Estimated by a model fitted to DFT

Compound	Theory	Remark	Result
rhombohedral Cs₂O(0001)/orthorhombic ZrGeTe₄(010) interface	surrogate r²SCAN+rVV10	-	separation work 0.3 J/m²
film of TiAl(101) on ThO₂(111)	surrogate r²SCAN+rVV10	this method failed a lab check: a work of adhesion's change between two substrates	ideal work of separation (W_sep) 1.2 J/m²